Estimated by a model fitted to DFT

Pt (001)/TaN-terminated ε-TaN-type TaN (112̄1) stack by surrogate r2SCAN+rVV10 (remark: this method has passed no lab check, and failed one on pairs that react) → work of separation 4.02 J/m²
orthorhombic Nb₃B₄ (001)/orthorhombic AuSn₄ (010) junction by surrogate r2SCAN+rVV10 → work of separation 2.56 J/m²
L12 TmIn₃ (100)/cubic Cu₃Au (100) junction by surrogate r2SCAN+rVV10 → work of separation 2.68 J/m²
face-centered cubic Pt (100)/MgCu2-type YPt₂ (100) junction by surrogate r2SCAN+rVV10 → work of separation 4.27 J/m²
hexagonal ZrNi₃ (101̄0)/cubic ZnS (100) junction by surrogate r2SCAN+rVV10 (remark: this method failed a lab check: work of separation) → work of separation 2.2 J/m²
cubic MgPd (111)/rhombohedral Ti₅Al₂C₃ (0001) junction by surrogate r2SCAN+rVV10 → work of separation 3.45 J/m²
C49 HfGe₂ (001)/anti-ThCr2Si2-type Gd₂BiO₂ (001) junction by surrogate r2SCAN+rVV10 → work of separation 2.21 J/m²
cubic Si (100)/tetragonal AcOCl (001) junction by surrogate r2SCAN+rVV10 → work of separation 0.49 J/m²